ML estimates for materials that may not exist (not calculations):

With ML-DFT (r2SCAN), we obtain for SnFe2CrC (space group #123) an unscreened plasma frequency of 2.63 eV.
With ML-DFT (r2SCAN), we obtain for largely disordered Ca3Hf on a-Al2O3 (remark: a learned potential made the glass) a work of adhesion W_ad for rigid separation of 3.71 J m-2.
Calculations on the BiNa3Se3 (100) surface (space group #198) (from the bulk band edges) with ML-hybrid DFT (HSE06) yield an ionization energy of 5.22 eV.
Calculations on In2Te2Se (space group #44) with ML-r2SCAN+rVV10, quasi-harmonic to first order yield a r2SCAN-calculated average linear thermal expansivity at room temperature of 8.7 ×10⁻⁶ K⁻¹.
With ML-RPBE, we obtain for the (100) surface of Ca4Mg2Ir3Ru (space group C2/m) a RPBE adsorption energy of N of -0.46 eV.
With ML-DFT (r2SCAN), we obtain for Ga4Ti5 (space group #164) a G of 62 GPa.
Calculations on TlIrSrH6 (space group #216) with ML-DFT (r2SCAN) yield a static relative permittivity of 14.3.
Calculations on MgSrO2 (space group #123) with ML-DFT (r2SCAN) yield a heat of formation of -2.67 eV atom⁻¹.
With ML-r2SCAN+rVV10, we obtain for Gd3Ag3P4S16 (space group #15) an electron effective mass m* of 6.8 m0.
Calculations on the CdxMg1−xS (x = 0.75)–CdxMg1−xTe (x = 0.6875) heterointerface, coherently strained to (001)-oriented CdTe with ML-HSE06 + spin-orbit coupling (remark: this method failed a lab check) yield a ΔE_c (second layer relative to the first layer) of 0.70 eV.
Calculations on the FeSrSi (110) surface (space group #198) with ML-DFT (r2SCAN) yield an electron work function of 2.37 eV.
Calculations on the KRbSiO3 (110) surface (space group #40) with ML-DFT (r2SCAN) yield an ionization energy of 3.69 eV.